Rough figures, taken from calculations and perturbed at random

According to approximate HSE, Ni_i diffusion in scandium(III) oxide (Sc2O3) (No. 206) (bixbyite, q = 0) has a migration barrier (in all three dimensions) of 0.71 eV.
According to approximate r²SCAN, O-vacancy-assisted migration of O-site F in zirconium oxide (ZrO2) (No. 137) (tetragonal, q = +1) (remark: At the highest saddle the closed shell isn't the lowest electronic state) has a migration barrier (within the (0 0 1) plane) of 1.97 eV.